## Ba4GeBi4 (P42/nmc), (111) surface
ML-RPBE results
adsorption energy of H by RPBE: 0.05 eV

## Bi3AsTe3S3 (Cm)
ML-r²SCAN and r²SCAN+rVV10 results
static dielectric constant: 103

## cubic TiN(100) on cubic CeO2(111)
ML-r²SCAN+rVV10 with HSE06 band edges results
remark: this method failed a lab check
electron barrier: 0.75 eV

## trigonal Li3PrTe3 (P3121, no. 152)
ML-DFT (r2SCAN) results
formation energy: -1.36 eV per atom